Estimates, from a fitted model

ML-estimated Debye temperature [K]:
LiGe2As2 290
VCuHO4 440
Li5SiAs3 390
FeLuN2 400
KCs2 49
Y0.85Ce0.15Ni4B 450
TiFe4Ge12 410
Sr4In2O 220
Ba0.92Ni4Sb7.52Sn4.48 260
ZrAsIr 320
K2Ge(NH2)6 360
AuC3Sr 270
PrNiPb2 190
ErFeB2 500
Fe2AlC 550
HfNbV 210
MnFe4Ge2 370
CeSb3Pt 220
NiC6 780
Be2SiSe4 330
Ho4NiGa 220
SrFe2 (space group Fd-3m) 250
Ge7W3 450
Ba2Mn2CuAs2O2 260
YbNb2Ru3 270
DyTa0.05Ti0.95Ge 310
AgLaTe2 190
Co2Cu2Mn(SeO)2 240
YSi3S 420
Ga2S2.76Te0.24 280
HfTbCoVZr 230
CeRuBO5 (space group P3_1) 450